Estimated by a model fitted to DFT

hexagonal GeO2, titanium–phosphorus complex (Ti_Ge–P_Ge)
functional: ML-predicted DFT-HSE06
remark: shallow levels aren't counted
charge-state transition level (-/+) under the CBM: 0.4 eV

beta-N4Si3, silicon–manganese complex (Si_N–Mn_Si)
functional: surrogate DFT-HSE06
remark: shallow levels aren't counted
charge-state transition level (-/0) under the CBM: 2.88 eV

HfO2 (space group Pca21), Sn on Hf's site next to Te on O's site
functional: ML-DFT-HSE06
remark: shallow levels aren't counted
charge-state transition level (6+/8+) under the CBM: 5.79 eV

wurtzite AlN (space group P63mc), P on N's site next to P on N's site
functional: ML-estimated DFT-HSE06
remark: shallow levels aren't counted
charge-state transition level (0/+) under the CBM: 4.05 eV